Machine-learning estimates, not calculations

Within ML-predicted r2SCAN+rVV10, C2/m NbSb$_2$(20$\bar{1}$) grown on P6$_3$/mmc Tc(0001) is found to have a work of separation W$_{sep}$ of 2.9 J/m². Pmc21 InGaN2(010) [wurtzite (10-10)] on R-3 La4Ti3O12(0001) was studied in ML-predicted r2SCAN+rVV10, where its work of separation W$_{sep}$ equals 1.35 J/m².